glassy Ni34Si50H16 (density 1.946 g/cm³)
functional: ML-r²SCAN
remark: a learned potential made the glass
static dielectric constant: 13.9